Estimated by a model fitted to DFT

Crystal	Method	Remark	Work of separation W_sep [J/m^2]
Cd(10-10) [P63/mmc] with an YGe(010) [Cmcm] overlayer	surrogate r2SCAN+rVV10	-	1.6
HfSiO4(110) [I41/amd] with a PdCoO2(01-15) [R-3m] overlayer	surrogate r2SCAN+rVV10	this method failed a lab check: work of separation	1
SrNb2O6(010) [P21/c] with a Pd3S(110) [Cmcm] overlayer	surrogate r2SCAN+rVV10	this method failed a lab check: work of separation	0.9
SnO2(110) [P42/mnm] with a CoPt(101) [P4/mmm] overlayer	surrogate r2SCAN+rVV10	this method failed a lab check: work of separation	1.1
CeO2(110) [Fm-3m] with an Al(110) [Fm-3m] overlayer	surrogate r2SCAN+rVV10	this method failed a lab check: work of separation	2.5
Fm-3m TiC(100) on I-42m Cu2CdSnTe4(001)	surrogate r2SCAN+rVV10	this method failed a lab check: work of separation	1.1
C2/m Pt3Si(11-1) on Fm-3m YP(100)	surrogate r2SCAN+rVV10	-	2.2
Cu3Al(100) [Pmmn] with a Ti2GaN(0001) [P63/mmc] overlayer	surrogate r2SCAN+rVV10	-	4.3
CaZnF4(001) [I41/a] with an YIr2(110) [Fd-3m] overlayer	surrogate r2SCAN+rVV10	this method failed a lab check: work of separation	2.1
HfO2(100) [P42/nmc] with a ZnP2(001) [P43212] overlayer	surrogate r2SCAN+rVV10	-	0.7
MgBe2N2(0001) [P-3m1] with a CaF2(111) [Fm-3m] overlayer	surrogate r2SCAN+rVV10	-	0.5
CsPbCl3(100) [Pm-3m] with a FeS2(100) [Pa-3] overlayer	surrogate r2SCAN+rVV10	-	0.6
Pm-3n Mo3Ga(110) on P6/mmm YSi2(11-20)	surrogate r2SCAN+rVV10	-	3.9
MgBr2(0001) [P-3m1] with a Sb2Te(0001) [P-3m1] overlayer	surrogate r2SCAN+rVV10	this method failed a lab check: work of separation	0.2
Pnma Cr3C2(001) on Pnma PtGe(101)	surrogate r2SCAN+rVV10	-	3.4
ZnSe(110) [F-43m] with a Rb2Se(110) [Fm-3m] overlayer	surrogate r2SCAN+rVV10	-	0.6
Pmn21 Cu2MgSiS4(110) on Pnnm RuSb2(010)	surrogate r2SCAN+rVV10	-	0.5
Cu3Ge(001) [Pmmn] with a ScPt3(100) [Pm-3m] overlayer	surrogate r2SCAN+rVV10	-	3.2
P63/mmc V2AlC(0001) on P-31m SrSb2O6(10-11)	surrogate r2SCAN+rVV10	this method failed a lab check: work of separation	3.4
BN(0001) [P63/mmc] with a Ca2Sn(100) [Pnma] overlayer	surrogate r2SCAN+rVV10	-	0.4
Pd2Si(10-10) [P-62m] with a LaSe(100) [Fm-3m] overlayer	surrogate r2SCAN+rVV10	-	2
NbBO4(110) [I41/amd] with a MgSe(100) [Fm-3m] overlayer	surrogate r2SCAN+rVV10	-	0.4
SnS2(0001) [P-3m1] with a HfO2(101) [P42/nmc] overlayer	surrogate r2SCAN+rVV10	-	0.5
Te2SO7(110) [Pmn21] with a Mo3B2(110) [P4/mbm] overlayer	surrogate r2SCAN+rVV10	this method failed a lab check: work of separation	2.4
Bi2OS2(001) [P4/nmm] with a CaZrO3(010) [Pnma] overlayer	surrogate r2SCAN+rVV10	-	1.1
ZnF2(100) [P42/mnm] with a Sb2S3(100) [Pnma] overlayer	surrogate r2SCAN+rVV10	-	0.3
Bi(0001) [R-3m] with a Fe4N(111) [Pm-3m] overlayer	surrogate r2SCAN+rVV10	-	1.9
CuBS2(110) [I-42d] with a NiS(02-21) [R3m] overlayer	surrogate r2SCAN+rVV10	this method failed a lab check: work of separation	1
Na2Se(111) [Fm-3m] with an Ir(111) [Fm-3m] overlayer	surrogate r2SCAN+rVV10	this method failed a lab check: work of separation	0.8
P63/mmc Cd(10-10) on P-31m BaSb2O6(11-20)	surrogate r2SCAN+rVV10	this method failed a lab check: work of separation	1.1
Cmcm NbB(111) on P6/mmm YCu5(10-10)	surrogate r2SCAN+rVV10	-	3.2
TiW(111) [Fd-3m] [bcc (111)] with a Ta(110) [Im-3m] overlayer	surrogate r2SCAN+rVV10	-	4.6